Learned estimates of DFT results for known or invented materials

Q: What does ML-r2SCAN give for LaYFeCoAs2 (P21/m)?
A: The estimated E_gap is 0.0 eV.

Task: estimate the ML-r2SCAN+rVV10 result for Li6Al2C3Se4 (C2).
Answer: formation energy -0.8 eV atom⁻¹

Task: estimate the ML model of the study of a defect (r2SCAN, against HSE06's band edges) result for hydrogen in an interstitial position in trigonal Dy2ScN3 (P-3m1) (remark: further charges may be stable).
Answer: defect formation enthalpy at mid-gap EF under the growth conditions most favourable to the defect 0.5 eV

Task: estimate the ML-r2SCAN result for ZrTi3V8 (Cm).
Answer: modulus of rigidity 17 GPa